Surrogate-model predictions

When a hafnium-site vacancy neighboring the nitrogen interstitial in baddeleyite-type hafnium oxide is calculated with ML-estimated DFT-HSE06, the pair binding energy for V_Hf′′′′ + N_i′ ⇌ (V_Hf-N_i)′′′′′ (positive means attraction) is -0.01 eV.
When migration of the manganese interstitial in SiC (silicon carbide) [P63mc] (4H, charge state +2) is calculated with estimated DFT-r2SCAN, the migration barrier is 2.85 eV.